Calculated results with some random noise added

wurtzite GaN, first-neighbour pair formed by one C atom in place of a host Ga atom and a single Fe atom replacing Ga / approximate HSE06 / binding energy (positive if they attract) (Fermi level at the conduction band's bottom) 0.7 eV
GaAs (F-43m), interstitially diffusing Ni carrying total charge 0, zinc-blende / approximate r2SCAN / rate-limiting migration barrier (in all three dimensions) 0.76 eV
CdTe, diffusing Fe interstitials with charge +2, zinc-blende, unpaired electrons: 4 / approximate r2SCAN (remark: The search reached its limit of time before it had tried every likely hop, so a lower path is likelier than usual) / migration barrier (in all three dimensions) 0.56 eV
HfZrO4 (Pc), N occupying one O site and substitutional La on the Hf site side by side, an ordered alloy / approximate HSE06 / binding energy (positive if they attract) (La_Hf(-1) + N_O(+3) → La_Hf–N_O(+2)) 0.87 eV
Ge (Fd-3m), Sn interstitial in charge state +2, diamond-cubic / approximate HSE06 / migration barrier (in all three dimensions) 1.72 eV
C (Fd-3m), Te migration by the vacancy mechanism, diamond-cubic, on C's site, paired with a vacancy of C, charge 0 / approximate HSE06 (remark: r2SCAN's barrier changed by -0.51 eV from the smaller supercell to the larger, so it may not be converged in the cell's size) / activation energy for migration (in all three dimensions) 10.8 eV
zinc-blende InP, Ga in place of one P atom / approximate HSE06 (remark: Ga_P(+1) can rearrange into a lower defect) / transition level above valence band (+4/+1) -0.11 eV
cubic GaP, first-neighbour pair formed by substitutional Zn on the Ga site and O at a site normally held by P / approximate HSE06 / thermodynamic charge transition level (0/-2) from the valence band 2.56 eV